Machine-learning estimates, not calculations

cubic ThN(100)/monoclinic Ga4GeO8(20-1) stack by surrogate r2SCAN+rVV10 (remark: this method failed a lab check: work of separation) => interface separation energy 1.58 J/m²
orthorhombic Pt2Ge3(100)/TaN(10-10) [P-62m] stack by surrogate r2SCAN+rVV10 => interface separation energy 3.2 J/m²
B2 TiRe(110)/pyrochlore Bi2Ir2O7(110) stack by surrogate r2SCAN+rVV10 => interface separation energy 4.4 J/m²
film of Y(0001) on Li3PO4(010) by surrogate r2SCAN+rVV10 (remark: this method failed a lab check: a work of adhesion's change between two substrates) => work of interfacial separation per unit area 0.78 J/m²
F-43m CdSe(110) on R-3c Ga2O3(0001) by surrogate r2SCAN+rVV10 => interface separation energy 0.71 J/m²
film of Ce(001) on LaScO3(001) by surrogate r2SCAN+rVV10 (remark: this method failed a lab check: a work of adhesion's change between two substrates) => work of interfacial separation per unit area 1.71 J/m²
orthorhombic SrNbO3(010)/rock-salt KF(100) stack by surrogate r2SCAN+rVV10 (remark: this method failed a lab check: work of separation) => interface separation energy 0.96 J/m²
tetragonal Mo5Si3(110)/trirutile ZnSb2O6(100) stack by surrogate r2SCAN+rVV10 (remark: this method failed a lab check: work of separation) => interface separation energy 3.36 J/m²
cubic MgAg(100)/cubic Li2Te(111) stack by surrogate r2SCAN+rVV10 (remark: this method failed a lab check: work of separation) => interface separation energy 0.61 J/m²
L12 HfIr3(110)/tetragonal BaWO4(001) stack by surrogate r2SCAN+rVV10 (remark: this method failed a lab check: work of separation) => interface separation energy 1.14 J/m²
hexagonal LaCu2(10-11)/orthorhombic Ir2Si(100) stack by surrogate r2SCAN+rVV10 => interface separation energy 3.48 J/m²
cubic TiC(100)/cubic OsSi(100) stack by surrogate r2SCAN+rVV10 (remark: this method failed a lab check: work of separation) => interface separation energy 3.23 J/m²